Surrogate-model predictions (not first-principles results).

With ML-r2SCAN, we obtain for Pb2CuBS4 (I-4, #82) (remark: without LO-TO splitting) a highest Γ-point phonon frequency of 669 cm^-1.
Calculations on Ni3Mn2V4O14F2 (C2/m, #12) (300 K) with ML-r²SCAN+U yield a κ_L (isotopically pure) of 5 W/m·K.
Calculations on the PbHfxTi1−xO3 (x = 0.25)/PbTiO3 interface (substrate: SrZrO3(001)) with an ML model of a dielectric-dependent hybrid + SOC (remark: this method failed a lab check) yield a valence band step from PbTiO3 to PbHf0.25Ti0.75O3 of -0.1 eV.
With ML-r2SCAN, we obtain for LaRh(AlO3)2 (R-3, #148) a m_h* of 4 m_0.
Calculations on Ca2P2H10C8O11 (P-1, #2) (300 K) with ML-r2SCAN yield a κ_L (isotopically pure) of 1.6 W/m·K.
Calculations on TcRu4Al5 (P4/mmm) with ML-r2SCAN yield a Drude plasma energy ħΩ_p of 6.5 eV.
With ML-r²SCAN+rVV10, we obtain for non-crystalline Si19.2Al9.1Ti6.6O65.2 (remark: a learned potential made the glass) a density ρ of 2.6 g/cm³.
Calculations on 1L-ZrSe2 supported on HfSiS with ML-r²SCAN+rVV10 yield a W_ad (unrelaxed) of 0.3 J/m2.
With ML-HSE06, we obtain for a Pd_Cu center in stannite Cu2BeSnS4 (remark: further charges may be stable) an E(+1/0) - E_VBM of 0.4 eV.
Calculations on Th2(CN2)N2 (I4/mmm, #139) with ML-r2SCAN yield a ΔE_f of -1.4 eV atom⁻¹.
Calculations on Cd2TiTe4 (I-4, #82) with ML-r²SCAN+rVV10 (remark: without LO-TO splitting) yield a highest Γ-point phonon frequency of 259 cm^-1.
With ML-r2SCAN, we obtain for K2Tc(BO3)2 (R-3m, #166) a static dielectric constant ε_0 of 8.
With ML-r2SCAN, we obtain for a Mg2PdCu3(20-25) slab (R-3m, #166) a vacuum work function of 3.9 eV.
With ML-r2SCAN, we obtain for V2MgRh3 (P2/m, #10) a compression modulus of 180 GPa.
With ML-r2SCAN, we obtain for Zr7Ga3 (C2/m, #12) a Drude plasma energy ħΩ_p of 2.4 eV.
With ML-r2SCAN, we obtain for non-crystalline Ga25.4Al11.3P2.3O60.9 (remark: a learned potential made the glass) a static k value of 10.